Estimates, from a fitted model

# ML-estimated phononic thermal conductivity [W m⁻¹ K⁻¹]; ML-estimated atomic volume [Å³]; ML-estimated heat of formation [eV/atom]; ML-estimated room-temperature thermal conductivity [W m⁻¹ K⁻¹]
ZnGa4Si2Pb2Se13, 0.98, 25.5, -0.66, 0.61
Sr0.94Fe3.97Os0.03As12.08, 3.73, 17.18, -0.33, 3.11
Cu0.62Ag0.38InTe2, 2.04, 30.8, -0.31, 1.78
Ca0.98Fe4Si0.1208Sb11.9592, 1.56, 22.3, -0.19, 1.73
Te0.8S0.2, 1.15, 31.2, 0.00, 1.28
SZn2Sb2, 3.65, 25.1, -0.38, 2.55
Ba3InSb3, 0.74, 38.3, -1.02, 0.77
Tl2SnHgS4, 0.474, 25.7, -0.39, 0.50